formula, functional, remark, electron barrier [eV]
amorphous Sn0.8Lu0.2O1.9 on InAlAs2, ML-r2SCAN with hybrid band edges, a learned potential made the glass; this method failed a lab check, -0.94
amorphous Sm0.6Ga0.4O1.5 on InGaAs2, "ML-r2SCAN with hybrid band edges, after melting in r2SCAN", this method failed a lab check; 4f levels left out, 2.11
amorphous Nb2Ba2O7 in contact with 4H-SiC, ML-r2SCAN with hybrid band edges, a learned potential made the glass; this method failed a lab check, 0.02
amorphous Ba0.9Ti0.1O1.1 on 4H-SiC, ML-r2SCAN with hybrid band edges, a learned potential made the glass; this method failed a lab check, -0.36
amorphous Al0.7Sc0.3O1.5 in contact with Ge, ML-r2SCAN with hybrid band edges, a learned potential made the glass; this method failed a lab check, 2.92
amorphous Mg0.6Nb0.4O1.6 on GaN, ML-r2SCAN with hybrid band edges, a learned potential made the glass; this method failed a lab check, 1.16
amorphous Pr0.7Si0.3O1N0.43 on GaN, ML-r2SCAN with hybrid band edges, a learned potential made the glass; this method failed a lab check; 4f levels left out, 1.44
amorphous Al0.7Ca0.3O1.35 in contact with ML MoS2, ML-r2SCAN with hybrid band edges, a learned potential made the glass; this method failed a lab check, 3.03
amorphous Ti0.9Er0.1O1.67N0.19 in contact with GaN, ML-r2SCAN with hybrid band edges, a learned potential made the glass; this method failed a lab check; 4f levels left out, 0.45
amorphous Y2Zn2O5 in contact with GaN, ML-r2SCAN with hybrid band edges, a learned potential made the glass; this method failed a lab check, 0.36
amorphous Ta0.9Zr0.1O2.45 in contact with ML WSe2, ML-r2SCAN with hybrid band edges, a learned potential made the glass; this method failed a lab check, 0.29
amorphous Al1O0.33N0.78 on Ge, ML-r2SCAN with hybrid band edges, a learned potential made the glass; this method failed a lab check, 1.81
amorphous Si0.8Ga0.2O1.63N0.18 on Ge, ML-r2SCAN with hybrid band edges, a learned potential made the glass; this method failed a lab check, 3.40
amorphous Sn0.4Zr0.6O2 in contact with InGaAs2, ML-r2SCAN with hybrid band edges, a learned potential made the glass; this method failed a lab check, 1.30
amorphous Ca0.9Er0.1O1.05 on 4H-SiC, ML-r2SCAN with hybrid band edges, a learned potential made the glass; this method failed a lab check; 4f levels left out, -0.65
amorphous Be0.9Ti0.1O1.1 on GaN, ML-r2SCAN with hybrid band edges, a learned potential made the glass; this method failed a lab check, 2.03
amorphous SrO in contact with Si, ML-r2SCAN with hybrid band edges, a learned potential made the glass; this method failed a lab check, 0.71
amorphous Al0.7Ti0.3O1N0.43 on GaN, ML-r2SCAN with hybrid band edges, a learned potential made the glass; this method failed a lab check, 1.10
amorphous P2Zr2Se9 in contact with Si, ML-r2SCAN with hybrid band edges, a learned potential made the glass; this method failed a lab check, 1.02
amorphous Ca0.7Si0.3O0.95N0.24 on GaN, ML-r2SCAN with hybrid band edges, a learned potential made the glass; this method failed a lab check, 1.55
amorphous Mg0.6Hf0.4O1.4 in contact with ML WSe2, ML-r2SCAN with hybrid band edges, a learned potential made the glass; this method failed a lab check, 2.27
amorphous Nb0.5Sc0.5O1.45N0.36 on InGaAs2, ML-r2SCAN with hybrid band edges, a learned potential made the glass; this method failed a lab check, 1.52
amorphous Be0.9Ti0.1O1.1 in contact with Ga2AsP, ML-r2SCAN with hybrid band edges, a learned potential made the glass; this method failed a lab check, 1.76
amorphous Ge0.8Ba0.2O1.8 on GaN, ML-r2SCAN with hybrid band edges, a learned potential made the glass; this method failed a lab check, 1.11